Machine-learning estimates, not calculations

[ML-estimated HSE06] monoclinic HfO2 (P21/c), Ag on Hf's site next to Ta on Hf's site (remark: shallow levels aren't counted): ε(-1/-2) above the valence band maximum = 1.79 eV
[ML-estimated HSE06] β-Ga2O3, K on Ga's site next to interstitial Li (remark: shallow levels aren't counted): thermodynamic +2/+1 level above the valence band = 0.36 eV
[estimated HSE06] cubic CaF2, Cl on F's site next to Y on Ca's site (remark: shallow levels aren't counted): transition level above valence band (+2/+1) = 1.26 eV
[ML-HSE06] Cu2O (Pn-3m), F on O's site next to Te on O's site (remark: shallow levels aren't counted): transition level above valence band (0/-1) = 0.9 eV
[ML-estimated HSE06] wurtzite BeO, N at an interstitial site with H at an interstitial site as its nearest neighbour (remark: shallow levels aren't counted): 0/-2 charge-state transition energy above the VBM = 6.61 eV
[ML-predicted HSE06] bixbyite In2O3, Ti at a site normally held by In and the Ca_In substitutional defect side by side (remark: shallow levels aren't counted): transition level above valence band (+2/+1) = 0.1 eV
[estimated HSE06] rutile GeO2 (P42/mnm), In on Ge's site next to Se on O's site (remark: shallow levels aren't counted): energy of the +3/+1 transition above the valence band top = 0.74 eV
[ML-HSE06] cubic Y2O3 (Ia-3), Cd on Y's site next to Zn on Y's site (remark: shallow levels aren't counted): position of the 0/-1 level above the VBM = 1.42 eV
[ML-HSE06] 4H-SiC, Ti_C-C_i pair (remark: shallow levels aren't counted): 0/-1 charge-state transition energy above the VBM = 2.52 eV
[ML-predicted HSE06] monoclinic ZrO2, Sr_Zr substitution beside Si in place of one O atom (remark: shallow levels aren't counted): +4/+2 charge-state transition energy above the VBM = 2.66 eV
[ML-predicted HSE06] 2H-WS2 (P63/mmc), complex of an aluminum atom occupying a tungsten site and a cobalt interstitial (remark: shallow levels aren't counted): transition level for -1/-2 relative to the VBM = 0.52 eV
[ML-estimated HSE06] wurtzite GaN, single I atom replacing N and the N_i defect side by side (remark: shallow levels aren't counted): thermodynamic charge transition level (+3/+2) from the valence band = 0.48 eV